Machine-learning estimates, not calculations

Hf(0001) [P63/mmc]/Pd4Se(100) [P-421c] interface / ML-predicted r2SCAN+rVV10 / ideal work of separation: 4.96 J m⁻²
Pt3Sn(111) on KBr(001) (rock salt structure) / ML-predicted r2SCAN+rVV10 (remark: this method failed a lab check: a work of adhesion's change between two substrates) / ideal work of separation: 0.49 J m⁻²
film of Ca(001) on LaScO3(010) (orthorhombic perovskite structure) / ML-predicted r2SCAN+rVV10 (remark: this method failed a lab check: a work of adhesion's change between two substrates) / ideal work of separation: 1.72 J m⁻²
CdSnP2(101) [I-42d]/MnO2(110) [P42/mnm] interface / ML-predicted r2SCAN+rVV10 / ideal work of separation: 1.32 J m⁻²
In(001) [I4/mmm]/MoSi2(001) [I4/mmm] interface / ML-predicted r2SCAN+rVV10 / ideal work of separation: 1.51 J m⁻²
Ti3InN(111) [Pm-3m]/CaI2(0001) [P-3m1] interface / ML-predicted r2SCAN+rVV10 (remark: this method failed a lab check: work of separation) / ideal work of separation: 0.29 J m⁻²
Ta2Si(112) [I4/mcm]/BaMg2As2(0001) [P-3m1] interface / ML-predicted r2SCAN+rVV10 (remark: this method failed a lab check: work of separation) / ideal work of separation: 1.76 J m⁻²
BiAlO3(11-20) [R3c]/C(110) [Fd-3m] interface / ML-predicted r2SCAN+rVV10 / ideal work of separation: 2.2 J m⁻²